Output of a DFT surrogate for real and hypothetical materials (not simulated directly):

Ba<sub>3</sub>O<sub>9</sub>Ru<sub>2</sub>Y in P6<sub>3</sub>/mmc, no. 194 | ML-r2SCAN and HSE06 | total infrared intensity: 16636 km/mol
Ge<sub>3</sub>O<sub>21</sub>Ru<sub>4</sub>Ti<sub>3</sub> in P-1, no. 2 | ML-r2SCAN+U and HSE06 | total infrared intensity: 48618 km/mol
Ag<sub>4</sub>Se<sub>4</sub>Ti in I-42m, no. 121 | ML-r2SCAN+rVV10 and r2SCAN | total infrared intensity: 855 km/mol
BaCFKO<sub>3</sub> in P-6m2, no. 187 | ML-r2SCAN meta-GGA | total infrared intensity: 3458 km/mol
ZnIn2TeSe3 in P1 | ML-r2SCAN+rVV10 and r2SCAN | total infrared intensity: 1140 km/mol
C<sub>5</sub>N<sub>6</sub>Se<sub>3</sub>Tb<sub>4</sub>Yb<sub>2</sub> in C2/m, no. 12 | ML-r2SCAN meta-GGA | total infrared intensity: 17131 km/mol
Ca<sub>3</sub>La<sub>2</sub>Sb<sub>4</sub> in P2<sub>1</sub>/c, no. 14 | ML-r2SCAN meta-GGA | total infrared intensity: 3074 km/mol
WO(SO4) in P-1 | ML-r2SCAN+U and HSE06 | total infrared intensity: 9087 km/mol
F<sub>6</sub>FeGdRaS in Cmcm, no. 63 | ML-r2SCAN+U and PBEsol+U | total infrared intensity: 3273 km/mol
O<sub>6</sub>SmSr<sub>2</sub>W in P2<sub>1</sub>/c, no. 14 | ML-PBEsol+U | total infrared intensity: 10960 km/mol
CaF<sub>6</sub>Mn in C2/m, no. 12 | ML-r2SCAN+U and HSE06 | total infrared intensity: 2733 km/mol
As<sub>3</sub>In<sub>7</sub>Mg<sub>2</sub>P<sub>8</sub>Sr<sub>4</sub> in P-1, no. 2 | ML-r2SCAN+rVV10 and r2SCAN | total infrared intensity: 8692 km/mol
Cs<sub>3</sub>Fe<sub>4</sub>P<sub>4</sub>Rb in Pc, no. 7 | ML-r2SCAN+rVV10 and HSE06 | total infrared intensity: 1768 km/mol
Ge<sub>2</sub>MgMnO<sub>6</sub> in C2/c, no. 15 | ML-r2SCAN+U and HSE06 | total infrared intensity: 5961 km/mol
KNaMgSnSe<sub>4</sub> in P422, tetragonal | ML-r2SCAN+rVV10 and r2SCAN | total infrared intensity: 1408 km/mol
Ge<sub>3</sub>Li<sub>4</sub>O<sub>16</sub>SiY<sub>4</sub> in C2/c, no. 15 | ML-r2SCAN meta-GGA | total infrared intensity: 18319 km/mol
AgSe<sub>2</sub>Tb in R-3m, no. 166 | ML-r2SCAN meta-GGA | total infrared intensity: 944 km/mol
KP<sub>2</sub>S<sub>6</sub>Sm in P2<sub>1</sub>, no. 4 | ML-r2SCAN meta-GGA | total infrared intensity: 2906 km/mol
LiAsC2O6 in P-1 | ML-r2SCAN+U and HSE06 | total infrared intensity: 9303 km/mol
Pb4Ti3VO12 in I4mm | ML-r2SCAN+U and HSE06 | total infrared intensity: 28744 km/mol
Ca<sub>3</sub>P<sub>4</sub> in Fdd2, no. 43 | ML-r2SCAN+rVV10 and r2SCAN | total infrared intensity: 2782 km/mol
B<sub>3</sub>P<sub>4</sub>Sc in I-42m, no. 121 | ML-r2SCAN meta-GGA | total infrared intensity: 2873 km/mol
BaCr<sub>2</sub>K<sub>2</sub>O<sub>8</sub> in P2<sub>1</sub>, no. 4 | ML-r2SCAN meta-GGA | total infrared intensity: 5247 km/mol
CuZr2N3 in I-4 | ML-r2SCAN and HSE06 | total infrared intensity: 9850 km/mol
Ba<sub>4</sub>OP<sub>2</sub> in I4mm, no. 107 | ML-r2SCAN+rVV10 and r2SCAN | total infrared intensity: 5029 km/mol
LaGeSbO6 in P312 | ML-r2SCAN meta-GGA | total infrared intensity: 6877 km/mol
Ag<sub>7</sub>As<sub>7</sub>F<sub>48</sub>ReTl in Amm2, no. 38 | ML-r2SCAN meta-GGA | total infrared intensity: 8808 km/mol
O<sub>3</sub>SrZn<sub>2</sub> in Immm, no. 71 | ML-r2SCAN meta-GGA | total infrared intensity: 3640 km/mol
Cs<sub>6</sub>F<sub>8</sub>Pb in R-3, no. 148 | ML-r2SCAN meta-GGA | total infrared intensity: 3025 km/mol
CaV6O16 in P2/m | ML-r2SCAN+U and HSE06 | total infrared intensity: 41149 km/mol
F<sub>4</sub>S<sub>2</sub>SrY<sub>2</sub> in P-1, no. 2 | ML-r2SCAN meta-GGA | total infrared intensity: 3571 km/mol